Surrogate-model predictions (not calculations)

Crystal & Symmetry & System & Functional & Remark & Trap level E$_{t}$ − E$_{v}$ (0/1-) [eV] \\
\hline
CuGaSSe & #9 & S vacancy (V$_\text{S}$) & ML-HSE06 hybrid DFT & further charges may be stable & 1.41 \\